# Approximate values from a learned model for possibly hypothetical materials (not simulated directly)

Calculations on monoclinic Li₂ZnSnS₄ [Pc] with ML-DD-RSH-CAM with spin-orbit coupling yield a predicted band-gap energy of 4.27 eV.

With ML-DFT-r2SCAN, we obtain for PdCu4Zn [C2/m] a K0 of 159 GPa.

Calculations on a Hf(0001) coating on ZnGa₂O₄(001) (spinel type) with ML-r2SCAN+rVV10 (remark: this method failed a lab check) yield an interface separation energy of 2.99 J/m2.

Calculations on LaAlCo5Cu2O10 [C2] with ML-r2SCAN+U yield a predicted band-gap energy of 0.96 eV.

Calculations on Er-site Pt in orthorhombic NaErO₂ [Pmmm] with ML-DFT-HSE06 (remark: further charges may be stable; 4f levels left out) yield a (0/1-) defect level above the top of the valence band of 2.60 eV.

With ML-DFT-r2SCAN, we obtain for rhombohedral Bi₆CdO₁₂ [R-3] a heat of formation of -1.09 eV/atom.

With an ML model of a dielectric-dependent hybrid + spin-orbit coupling, we obtain for Y₀.₅Bi₀.₅Al₀.₂₅In₀.₇₅O₃/NaTaO₃ on KTaO₃(001) (remark: this method failed a lab check) an electron barrier from the first layer into the second layer of -0.91 eV.

With ML-DFT-HSE06, we obtain for Pb2WF8 [P-1] an electronic part of the relative permittivity (εel) of 2.94.

With ML-DFT-r2SCAN, we obtain for the (100) face of tetragonal TaW₂Pd [P4₂/mmc] a vacuum work function of 4.44 eV.

With ML-r2SCAN+rVV10, we obtain for orthorhombic AgZn₂AlS₄ [Cmmm] a K0 of 84 GPa.

Calculations on the (100) surface of TaOI2 [C2] with ML-r2SCAN+rVV10 yield a VBM depth below vacuum of 5.36 eV.

Calculations on monoclinic CaTm₂Te₄ [P2/m] with ML-DFT-HSE06 yield an electronic part of the relative permittivity (εel) of 7.03.

Calculations on GaZr deposited on amorphous HfSiO₄ with ML-DFT-r2SCAN (remark: a learned potential made the glass; this method failed a lab check) yield a gate electrode EWF of 3.99 eV.

With ML-r2SCAN+rVV10, we obtain for monoclinic HgCaSb₄ [Pm] a K0 of 34.3 GPa.

With ML-DFT-r2SCAN, we obtain for AuPb2 on CdS(10-10) an interfacial energy of 0.39 J/m2.

With ML-DFT-HSE06, we obtain for O-site H in zircon-type yttrium vanadate (remark: further charges may be stable) a (1+/0) defect level above the top of the valence band of 3.09 eV.

With ML-DFT-r2SCAN, we obtain for the (111) face of cubic YMo₇ [Im-3m] an E_surf of 2.40 J/m2.

With ML-r2SCAN+rVV10, we obtain for Fm-3m PbS(110) on F-43m CuBr(110) (remark: this method failed a lab check) a work of separation per unit area of 0.60 J/m2.

With ML-r2SCAN with HSE06's shift, we obtain for melt-quenched amorphous La-P-O (cation ratio La:P = 68:32) (remark: a learned potential made the glass; this method failed a lab check) a predicted Tauc band gap of 5.81 eV.

Calculations on the ScNiSi/H-terminated diamond(110) contact with ML-r2SCAN with HSE06 band edges (remark: this method failed a lab check) yield an electron Schottky barrier of 4.82 eV.

Calculations on melt-quenched amorphous antimony-tellurium-selenium (4 at.% Sb, 15 at.% Te and 81 at.% Se) with ML-r2SCAN+rVV10 (remark: a learned potential made the glass) yield an energy of formation of 0.09 eV/atom.

With ML-r2SCAN+rVV10, we obtain for antimonene monolayer on a NiSi₂(111) electrode a Wad (unrelaxed) of 0.79 J/m2.

Calculations on orthorhombic Sr₅Ca₃Mg₄Zn₃Rh [Cmcm] with ML-DFT-r2SCAN yield a heat of formation of -0.16 eV/atom.

With ML-r2SCAN with HSE06's shift, we obtain for melt-quenched amorphous Si₃₅.₄Mg₇.₂O₁₆.₁N₄₁.₃ (remark: a learned potential made the glass; this method failed a lab check) a predicted Tauc band gap of 4.83 eV.